Estimated by a model fitted to DFT

| Formula | Method | Remark | Work of separation [J/m²] |
|---|---|---|---|
| DyH2(110) (Fm-3m) with a LuS(100) (Fm-3m) overlayer | ML-r2SCAN+rVV10 | - | 1.01 |
| ZnGa2O4(100) (Fd-3m) with a TbMg(100) (Pm-3m) overlayer | ML-r2SCAN+rVV10 | this method failed a lab check: work of separation | 3.96 |